ML estimates for possibly hypothetical materials:

Task: estimate the ML-r²SCAN+U result for Al3Ta6O11 (P-3m1).
Answer: hole mass 2.45 m_e

Q: What does ML-r²SCAN+rVV10 give for InSbTeSe2 (R3m)?
A: The hole mass is 0.44 m_e.